Machine-learning estimates, not calculations

{"formula": "hexagonal YSi2(10-11) on rhombohedral NaHF2(11-20)", "xc": "ML-r2SCAN+rVV10", "remark": "this method failed a lab check: work of separation", "ideal work of separation [J m-2]": 0.7}
{"formula": "hexagonal Ti5Si3(10-11) on orthorhombic Ba2ZnBi2(110)", "xc": "ML-r2SCAN+rVV10", "remark": "this method failed a lab check: work of separation", "ideal work of separation [J m-2]": 1.6}
{"formula": "hexagonal Ho(0001) on orthorhombic Y4C5(010)", "xc": "ML-r2SCAN+rVV10", "ideal work of separation [J m-2]": 2.9}
{"formula": "cubic FeCo(110) on monoclinic Ga2O3(100)", "xc": "ML-r2SCAN+rVV10", "remark": "this method failed a lab check: work of separation", "ideal work of separation [J m-2]": 1.2}
{"formula": "Fm-3m Pb(111) on P42/mnm FeGa3(101)", "xc": "ML-r2SCAN+rVV10", "remark": "this method failed a lab check: work of separation", "ideal work of separation [J m-2]": 1.6}
{"formula": "hexagonal ZrNi3(10-10) on hexagonal MgMoN2(10-10)", "xc": "ML-r2SCAN+rVV10", "remark": "this method failed a lab check: work of separation", "ideal work of separation [J m-2]": 2.3}
{"formula": "TaN(10-10) (P-6m2) on trigonal Ba3MgNb2O9(10-12)", "xc": "ML-r2SCAN+rVV10", "remark": "this method failed a lab check: work of separation", "ideal work of separation [J m-2]": 1.3}
{"formula": "cubic ScNiBi(110) on tetragonal RbN3(001)", "xc": "ML-r2SCAN+rVV10", "ideal work of separation [J m-2]": 1}
{"formula": "cubic Pd16S7(110) on cubic ErMg(110)", "xc": "ML-r2SCAN+rVV10", "ideal work of separation [J m-2]": 3.7}
{"formula": "rhombohedral Sb(0001) on cubic LaPt2(110)", "xc": "ML-r2SCAN+rVV10", "ideal work of separation [J m-2]": 1.6}
{"formula": "monoclinic Sr2B2O5(001) on rhombohedral RbIO3(11-20)", "xc": "ML-r2SCAN+rVV10", "ideal work of separation [J m-2]": 0.6}
{"formula": "Pm-3m TbZn(100) on P21/c ZrO2(110)", "xc": "ML-r2SCAN+rVV10", "remark": "this method failed a lab check: work of separation", "ideal work of separation [J m-2]": 2.1}
{"formula": "tetragonal CuAl2(110) on hexagonal Zr5Al3C(0001)", "xc": "ML-r2SCAN+rVV10", "ideal work of separation [J m-2]": 3.8}
{"formula": "tetragonal XeF2(101) on orthorhombic GeSe(100)", "xc": "ML-r2SCAN+rVV10", "ideal work of separation [J m-2]": 0.3}
{"formula": "tetragonal TiAlN2(001) [rock salt (100)] on cubic Mo(100)", "xc": "ML-r2SCAN+rVV10", "ideal work of separation [J m-2]": 3.9}
{"formula": "P4/mcc NbTe4(100) on Imma BaAg2(011)", "xc": "ML-r2SCAN+rVV10", "ideal work of separation [J m-2]": 1.1}
{"formula": "orthorhombic PdGe(101) on TiSi2(010) (Cmcm)", "xc": "ML-r2SCAN+rVV10", "ideal work of separation [J m-2]": 2.7}
{"formula": "cubic LiTl(100) on cubic AlP(100)", "xc": "ML-r2SCAN+rVV10", "remark": "this method failed a lab check: work of separation", "ideal work of separation [J m-2]": 1.5}
{"formula": "tetragonal Ag2BaGeS4(001) on rhombohedral AgInO2(01-12)", "xc": "ML-r2SCAN+rVV10", "ideal work of separation [J m-2]": 0.8}
{"formula": "TiSi(110) with a Sc(0001) overlayer", "xc": "ML-r2SCAN+rVV10", "remark": "this method has passed no lab check, and failed one on pairs that react", "ideal work of separation [J m-2]": 2.9}
{"formula": "Im-3m Ta(100) on P-3m1 TiTe2(0001)", "xc": "ML-r2SCAN+rVV10", "ideal work of separation [J m-2]": 2.1}
{"formula": "orthorhombic Ca2SnO4(101) on rhombohedral Y6WO12(01-12)", "xc": "ML-r2SCAN+rVV10", "ideal work of separation [J m-2]": 1.7}
{"formula": "rhombohedral SrSn2As2(0001) on tetragonal CuAu(001)", "xc": "ML-r2SCAN+rVV10", "ideal work of separation [J m-2]": 1.5}
{"formula": "cubic Th(111) on cubic Au(100)", "xc": "ML-r2SCAN+rVV10", "ideal work of separation [J m-2]": 3.4}
{"formula": "cubic Cu15Si4(100) on orthorhombic V3B4(001)", "xc": "ML-r2SCAN+rVV10", "ideal work of separation [J m-2]": 4}
{"formula": "cubic LaNi2(100) on hexagonal Ti(0001)", "xc": "ML-r2SCAN+rVV10", "ideal work of separation [J m-2]": 3.6}
{"formula": "hexagonal Ta2AlC(0001) on tetragonal MgSiAs2(100)", "xc": "ML-r2SCAN+rVV10", "remark": "this method failed a lab check: work of separation", "ideal work of separation [J m-2]": 3.2}
{"formula": "Fm-3m BaSe(100) on Fm-3m PbS(100)", "xc": "ML-r2SCAN+rVV10", "ideal work of separation [J m-2]": 0.5}
{"formula": "hexagonal Zr5Si3(0001) on rhombohedral NaLuS2(0001)", "xc": "ML-r2SCAN+rVV10", "remark": "this method failed a lab check: work of separation", "ideal work of separation [J m-2]": 1.3}
{"formula": "I4/m Zr5Te4(110) on Im-3m Na(100)", "xc": "ML-r2SCAN+rVV10", "ideal work of separation [J m-2]": 0.6}
{"formula": "cubic AgI(110) on cubic Si(110)", "xc": "ML-r2SCAN+rVV10", "ideal work of separation [J m-2]": 1}
{"formula": "P-3m1 PdTe2(0001) on Fm-3m Cu(100)", "xc": "ML-r2SCAN+rVV10", "ideal work of separation [J m-2]": 1.8}